Estimates from a network trained on simulations for materials that may not exist.

Calculations on tetragonal NaBaVO₄ (I4mm, #107) with ML-r2SCAN shifted to the HSE06 gap yield a refractive index at 589 nm of 2.02.
Calculations on orthorhombic AuScGeSeS₂ (Cmcm, #63) with ML-r2SCAN shifted to the HSE06 gap yield a refractive index at 589 nm of 4.43.